Estimated by a model fitted to DFT

{"compound": "HfIr3(100) on AlGaAs2(112) [zincblende (110)]", "method": "surrogate r²SCAN+rVV10", "remark": "this method failed a lab check: work of separation", "interfacial work of separation [J m-2]": 3.7}
{"compound": "Ir3Ge7(110) on chromium aluminum carbide (0001)", "method": "surrogate r²SCAN+rVV10", "interfacial work of separation [J m-2]": 4}
{"compound": "YAg(111) on molybdenum disilicide (110)", "method": "surrogate r²SCAN+rVV10", "interfacial work of separation [J m-2]": 2.5}
{"compound": "Pnma IrSi(101) on Fm-3m YH2(111)", "method": "surrogate r²SCAN+rVV10", "interfacial work of separation [J m-2]": 2.3}
{"compound": "yttrium platinum antimonide (110) on sodium fluoride (100)", "method": "surrogate r²SCAN+rVV10", "interfacial work of separation [J m-2]": 0.6}
{"compound": "Pnnm Zr2Se(010) on R-3m LiPb(10-11)", "method": "surrogate r²SCAN+rVV10", "interfacial work of separation [J m-2]": 1.7}
{"compound": "ScRh3(110) on gadolinium scandate (100)", "method": "surrogate r²SCAN+rVV10", "remark": "this method failed a lab check: work of separation", "interfacial work of separation [J m-2]": 2.2}
{"compound": "Fm-3m Pt(111) on P3121 AlAsO4(0001)", "method": "surrogate r²SCAN+rVV10", "remark": "this method failed a lab check: work of separation", "interfacial work of separation [J m-2]": 1}
{"compound": "sodium chloride (100) on bismuth diselenide (100)", "method": "surrogate r²SCAN+rVV10", "interfacial work of separation [J m-2]": 0.2}
{"compound": "Nb3Au(100) on diplatinum silicide (101)", "method": "surrogate r²SCAN+rVV10", "interfacial work of separation [J m-2]": 3.9}
{"compound": "LiGa(111) on niobium disilicide (0001)", "method": "surrogate r²SCAN+rVV10", "interfacial work of separation [J m-2]": 1.5}
{"compound": "Pb(001) on Ni2Si(210) (Co2Si structure)", "method": "surrogate r²SCAN+rVV10", "remark": "this method has passed no lab check, and failed one on pairs that react", "interfacial work of separation [J m-2]": 1.7}
{"compound": "Im-3m W(110) on P63/mmc Pm(0001)", "method": "surrogate r²SCAN+rVV10", "interfacial work of separation [J m-2]": 3.3}
{"compound": "scandium monogermanide (010) on Ta2Se3(10-1)", "method": "surrogate r²SCAN+rVV10", "interfacial work of separation [J m-2]": 1.1}
{"compound": "lanthanum oxytelluride (101) on beryllium selenide (110)", "method": "surrogate r²SCAN+rVV10", "interfacial work of separation [J m-2]": 0.4}
{"compound": "zinc selenide (111)B on barium hydride (001)", "method": "surrogate r²SCAN+rVV10", "interfacial work of separation [J m-2]": 1.5}
{"compound": "aluminum(100) on β-W(110)", "method": "surrogate r²SCAN+rVV10", "interfacial work of separation [J m-2]": 5}
{"compound": "thorium monotelluride (110) on rhombohedral indium monoselenide (0001)", "method": "surrogate r²SCAN+rVV10", "remark": "this method failed a lab check: work of separation", "interfacial work of separation [J m-2]": 0.7}
{"compound": "vanadium monoboride (101) covered by lithium(110)", "method": "surrogate r²SCAN+rVV10", "remark": "this method has passed no lab check, and failed one on pairs that react", "interfacial work of separation [J m-2]": 2.3}
{"compound": "cobalt digermanide (110) on niobium iron antimonide (110)", "method": "surrogate r²SCAN+rVV10", "remark": "this method failed a lab check: work of separation", "interfacial work of separation [J m-2]": 3}
{"compound": "TaMoN(001) on Pt3Ge(211)", "method": "surrogate r²SCAN+rVV10", "interfacial work of separation [J m-2]": 2.3}
{"compound": "magnesium fluoride (100) on RbLuSe2(10-14)", "method": "surrogate r²SCAN+rVV10", "interfacial work of separation [J m-2]": 0.6}
{"compound": "SrMg(110) on Ba4Ta2O9(0001)", "method": "surrogate r²SCAN+rVV10", "remark": "this method failed a lab check: work of separation", "interfacial work of separation [J m-2]": 0.9}
{"compound": "P-3m1 Co2AlSi2(01-11) on Fm-3m ZrB12(100)", "method": "surrogate r²SCAN+rVV10", "interfacial work of separation [J m-2]": 2.9}